Machine-learning estimates for known or invented materials:

Within ML-r2SCAN, the molybdenum–copper anti-site defect pair in MoCu$_{2}$ in Immm (charge: 0) is found to have an energy to exchange two nearby atoms of 1.69 eV.
Within ML-r2SCAN+rVV10, CsAgSnSe$_{3}$ in P$\bar{1}$ is found to have a bulk modulus of 19.2 GPa.
Within ML-r2SCAN+rVV10, the (001) surface of Ba2TiS4 in Pnma (from the bulk band edges) is found to have an ionization energy of 4.79 eV.
Within ML-HSE06+SOC, In$_{0.125}$Ga$_{0.875}$As$_{0.8125}$P$_{0.1875}$/InAlP (In content 37.5%), (001) orientation, at the in-plane lattice constant of In$_{0.43}$Ga$_{0.57}$As (remark: this method failed a lab check) is found to have a hole barrier from the first layer into the second of 0.65 eV.
Within ML-r2SCAN, c-BN(110) covered by Ta$_{3}$Au is found to have an interface energy of 3.50 J/m².
Within ML-r2SCAN, GaN(10$\bar{1}$0) covered by ZrMo$_{2}$ is found to have an interface energy of 0.47 J/m².
Within ML-HSE06+SOC, Zn$_{0.5}$Mg$_{0.5}$S$_{0.5}$Se$_{0.25}$Te$_{0.25}$/InGaP (In content 50%), (110) orientation, at the in-plane lattice constant of In$_{0.3125}$Ga$_{0.6875}$P (remark: this method failed a lab check) is found to have a hole barrier from the first layer into the second of -0.46 eV.
a (112)-oriented LaNi$_{2}$Sn$_{2}$ surface in P4/nmm was studied in an ML model of the study of adsorption in HSE06 (starting from r2SCAN's structures), where its adsorption energy of CH3 by HSE06 equals 0.50 eV.
amorphous Sc$_{21}$Si$_{12.7}$Y$_{3.7}$O$_{62.5}$ was studied in ML-r2SCAN (remark: a learned potential made the glass), where its estimated gap with tail states equals 4.30 eV.
BaYCuTeSe2 in Cmcm was studied in ML-HSE06, where its estimated band gap equals 1.39 eV.
GaAsSb (Sb content 68.75%)/GaAs, (001) orientation, at the in-plane lattice constant of GaAs was studied in ML-HSE06+SOC (remark: this method failed a lab check), where its hole barrier from the first layer into the second equals 0.87 eV.
Within ML-r2SCAN, VAs$_{2}$ (vanadium diarsenide) in Pbca is found to have a bulk modulus of 120 GPa.
PbNbTaO6 in P-1 was studied in ML-r2SCAN, where its electronic permittivity equals 5.10.
a (001)-oriented ordered TaGa$_{1.5}$Al$_{1.5}$ surface in P$\bar{4}$m2 was studied in ML-RPBE, where its adsorption energy of CO by RPBE equals -1.56 eV.
ScSn$_{4}$S$_{7}$ in Cm was studied in ML-r2SCAN+rVV10, where its estimated band gap equals 0.00 eV.
Ge/Al0.9375Ga0.0625As on InP(001) was studied in ML-HSE06+SOC (remark: this method failed a lab check), where its electron barrier from the first layer into the second equals 0.36 eV.
Nb$_{6}$SiC$_{3}$ in P2$_{1}$/m was studied in ML-r2SCAN, where its shear modulus equals 104 GPa.
Cr$_{5}$AgRh$_{3}$Ge in C2/m was studied in ML-r2SCAN, where its bulk modulus equals 142 GPa.
amorphous Hf$_{16.9}$P$_{10.1}$Y$_{5.5}$O$_{67.4}$ was studied in ML-r2SCAN+rVV10 (remark: a learned potential made the glass), where its density equals 6.31 g/cm³.
Within ML-r2SCAN+rVV10, AgMg2InS4 in I-43m is found to have a bulk modulus of 60 GPa.
Within ML-r2SCAN, a (113)-oriented Pd$_{2}$Cu$_{8}$AgGe$_{13}$ surface in Cmm2 is found to have a surface energy of 0.84 J/m2.
Within ML-r2SCAN+rVV10 with HSE06 band edges, the LaZn(100)/Mg$_{2}$PN$_{3}$(100) contact (remark: this method failed a lab check) is found to have an electron barrier of 2.89 eV.
Within ML-r2SCAN, Ga$_{12}$Al$_{6}$Ge in R$\bar{3}$ is found to have an estimated band gap of 0.00 eV.
Within ML-r2SCAN, Si$_{3}$B$_{10}$Te$_{20}$O$_{5}$ in Pm$\bar{3}$m is found to have a static dielectric constant of 10.1.